- Sc3IAl3Ge2 (P-62m): ML-r2SCAN meta-GGA minimum plasma frequency 2.37 eV